Machine-learning estimates for materials that may not exist (not simulated directly):

We ran ML-DFT-r2SCAN on orthorhombic Ba₂Zn₁₇In₃Pd₂ (Pmmn) and found that its permittivity at 633 nm (ε1) is -15.3.